Estimated by a model fitted to DFT

- TiSi2(001) (Cmcm)/Pt2Si3(0001) (P63/mmc): ML-estimated r2SCAN+rVV10 work of separation 2.73 J/m²